# Output of a DFT surrogate for materials that may not exist (not first-principles results)

Within ML-r2SCAN+U and PBEsol+U, rhombohedral Li₂Ga₃CuF₁₈ in R3̄, rhombohedral is found to have a strongest infrared line of 507 cm-1.

Within ML-r2SCAN+rVV10 and r2SCAN, cubic BaSi₂S₅ in Fd3̄m, cubic is found to have a strongest infrared line of 553 cm-1.

hexagonal La₃RbSiS₇ in P6₃, hexagonal was studied in ML-r2SCAN meta-GGA, where its strongest infrared line equals 368 cm-1.

Within ML-r2SCAN meta-GGA, tetragonal SrB₂MoO₇ in I4₁/a, tetragonal is found to have a strongest infrared line of 1211 cm-1.

trigonal ScGaSeO₆ in P3̄1c, trigonal was studied in ML-r2SCAN meta-GGA, where its strongest infrared line equals 464 cm-1.

Al5In3Ga2P10 in Pmc21 was studied in ML-r2SCAN meta-GGA, where its strongest infrared line equals 409 cm-1.

Within ML-r2SCAN and HSE06, triclinic Ba₆Ca₄ZnIr₃O₂₀ in P1, triclinic is found to have a strongest infrared line of 608 cm-1.

RbGdCdSe3 in Cmcm was studied in ML-r2SCAN+rVV10 and r2SCAN, where its strongest infrared line equals 120 cm-1.